According to an ML model of the study of a defect (r2SCAN, against HSE06's band edges), interstitial N in GeSi7 in P-43m (remark: further charges may be stable) has a formation energy of the defect with the Fermi level at mid-gap, under growth conditions that favour it of 3.42 eV.